Estimates, from a fitted model

Columns: ML-estimated ε_0; ML-estimated Debye temperature θ_D [K]; ML-estimated thermal conductivity λ [W/(m K)]; ML-estimated elastic modulus [gigapascals]
I2O7, 7.6, 275, 5.6, 58
BaC2(BO4)2, 6.2, 433, 2.78, 82
MgAl2SeO7 [Pbcm], 6.7, 580, 3.96, 145